Machine-learning estimates, not calculations

- FeAs2(010)/K2HgO2(110): ML-predicted r2SCAN+rVV10 work of separation 0.42 J/m²
- CoGa(110)/Ra(110): ML-predicted r2SCAN+rVV10 work of separation 1.65 J/m²